Estimated by a model fitted to DFT

B2O3 (01-11) (P3_121) covered by MnBi (10-10) (P6_3/mmc) / surrogate r²SCAN+rVV10 (remark: this method failed a lab check: work of separation) / work of separation W_sep: 0.22 J/m2
InS (100) (Pnnm) covered by TiO2 (112) (I4_1/amd) / surrogate r²SCAN+rVV10 / work of separation W_sep: 0.3 J/m2
Nb(110) on LaGaO3(120) (orthorhombic perovskite structure) / surrogate r²SCAN+rVV10 (remark: this method failed a lab check: a work of adhesion's change between two substrates) / work of separation W_sep: 2.35 J/m2
SrGa2Te4 (110) (Cccm) covered by V2GaC (0001) (P6_3/mmc) / surrogate r²SCAN+rVV10 (remark: this method failed a lab check: work of separation) / work of separation W_sep: 2.64 J/m2
Ta2GaC (0001) (P6_3/mmc) covered by Pt2Si (112) (I4/mmm) / surrogate r²SCAN+rVV10 / work of separation W_sep: 4.65 J/m2
WS2 (0001) (P6_3/mmc) covered by MgAu (111) (Pm-3m) / surrogate r²SCAN+rVV10 (remark: this method failed a lab check: work of separation) / work of separation W_sep: 0.74 J/m2
Hf (10-11) (P6_3/mmc) covered by TiRe (100) (Pm-3m) / surrogate r²SCAN+rVV10 / work of separation W_sep: 6.07 J/m2
VFeSb (110) (F-43m) covered by CoGa (110) (Pm-3m) / surrogate r²SCAN+rVV10 (remark: this method failed a lab check: work of separation) / work of separation W_sep: 3.8 J/m2